Surrogate-model predictions

compound, method, remark, ideal work of separation [J/m2]
SrTl(111) grown on La4Ti3O12(0001), ML-predicted r2SCAN+rVV10, this method failed a lab check: work of separation, 1.71
Mo3Ge(100) grown on sodium iodide (110), ML-predicted r2SCAN+rVV10, this method failed a lab check: work of separation, 0.73
Ni2In3(01-11) grown on Ba2ZnAs2(010), ML-predicted r2SCAN+rVV10, this method failed a lab check: work of separation, 0.88
antimony(0001)/molybdenum monoboride (110), ML-predicted r2SCAN+rVV10, "this method has passed no lab check, and failed one on pairs that react", 1.26